Output of a DFT surrogate for real and hypothetical materials (not first-principles results):

Calculations on Yb6Sn2P in P-62m with ML-r2SCAN yield a resistivity at 300 K of 58 μΩ cm. Calculations on SrZn3Sn2Sb5 in F-43m with ML-r2SCAN yield a resistivity at 300 K of 121 μΩ cm.